# Machine-learning estimates for known or invented materials

Compound  Space group  Functional  Average volume per atom [Å³ per atom]
CdRh₂Te₆  P2₁, monoclinic  ML-r2SCAN+rVV10  25.9